Estimates, from a fitted model

compound | ML-estimated transverse sound velocity [km s⁻¹]
Sr0.35Ca0.65Co1.88As2: 2.60
Os0.8Ar0.2: 3.16
Hg0.96Zn0.04: 0.76
Co4 Dy1 P9 Si3: 4.24
Ca1 W2: 2.30
Ge0.98Bi0.02Te: 1.88
Tb0.5Ho0.5CoGe: 2.71
BaSe0.2O0.8 [Fm-3m]: 2.26
MnS3: 3.06
Ta0.4Tc0.6: 2.66
Al0.94Ga0.06: 3.21
Y0.75Zr0.25Au: 1.76
K(NiSb3)4 [Im-3]: 2.36